Compound & Method & Remark & Work of separation W$_{sep}$ [J/m²] \\
\hline
I41/amd HfSiO4(101) on F-43m GaSb(111)A, fit 3 & ML-r²SCAN+rVV10 & this method failed a lab check & 0.94 \\
Ni$_2$Si (001)/Cu$_2$CdGeTe$_4$ (001) junction & ML-r²SCAN+rVV10 & this method failed a lab check & 1.57 \\
Fm-3m Ar(100) on F-43m ZnS(100) & ML-r²SCAN+rVV10 & this method failed a lab check & 0.14 \\
cubic La (111)/Ba$_3$V$_2$O$_8$ (01$\bar{1}$2) junction & ML-r²SCAN+rVV10 & this method failed a lab check & 1.05 \\
BAs (110)/BaCaTi$_2$O$_6$ (110) [I4mm] [perovskite (100)] junction & ML-r²SCAN+rVV10 & this method failed a lab check & 0.82 \\
cubic TaN (100)/RuB$_2$ (100) junction & ML-r²SCAN+rVV10 & this method failed a lab check & 3.25 \\
P63/mmc Tc(10-10) on Fd-3m Si(100), fit 4 & ML-r²SCAN+rVV10 & this method failed a lab check & 3.94 \\
Pmmn Ag3Sn(100) on Fd-3m TiW(100) [bcc (100)] & ML-r²SCAN+rVV10 & this method failed a lab check & 2.92 \\
ZnSe (110)/MnTe (0001) junction & ML-r²SCAN+rVV10 & this method failed a lab check & 0.31 \\
TiSe$_2$ (0001)/TaNi$_3$ (010) junction & ML-r²SCAN+rVV10 & this method failed a lab check & 2.01 \\
Fm-3m Pd(100) on Fddd TiGe2(010) & ML-r²SCAN+rVV10 & this method failed a lab check & 4.05 \\
cubic TaN (100)/ZrCoBi (110) junction & ML-r²SCAN+rVV10 & this method failed a lab check & 2.31 \\
P-6m2 NbN(10-11) on I-4 ZnIn2Te4(100) & ML-r²SCAN+rVV10 & this method failed a lab check & 1.95 \\
Pbcn FeAl3Si2(001) on Fm-3m GeTe(100) & ML-r²SCAN+rVV10 & this method failed a lab check & 1.62 \\
Ti$_2$AlC (0001)/Zn$_2$SiO$_4$ (21$\bar{3}$1) junction & ML-r²SCAN+rVV10 & this method failed a lab check & 3.22 \\
Pb$_2$OClF (010)/AuBr (001) junction & ML-r²SCAN+rVV10 & this method failed a lab check & 0.20 \\
R-3m B6O(01-12) on Fm-3m PtSn2(110) & ML-r²SCAN+rVV10 & this method failed a lab check & 2.07 \\
SrCN$_2$ (01$\bar{1}$2)/GeSe (100) junction & ML-r²SCAN+rVV10 & this method failed a lab check & 0.44 \\
P-4m2 InGaP2(100) [zincblende (110)] on Pm-3m Ti3InN(100) & ML-r²SCAN+rVV10 & this method failed a lab check & 2.17 \\
GaS (0001)/Ge (100) junction & ML-r²SCAN+rVV10 & this method failed a lab check & 0.30 \\
Th (111)/GaP (110) junction & ML-r²SCAN+rVV10 & this method failed a lab check & 2.29 \\
P6/mmm ThNi2(10-10) on Pnma Ir3Si4(100) & ML-r²SCAN+rVV10 & this method failed a lab check & 4.51 \\
TiAl$_3$ (001)/SnO$_2$ (110) junction, fit 3 & ML-r²SCAN+rVV10 & this method failed a lab check & 2.60 \\
I4/mmm Pt2Si(101) on P-3m1 Ge2Sb2Te5(0001) & ML-r²SCAN+rVV10 & this method failed a lab check & 0.96 \\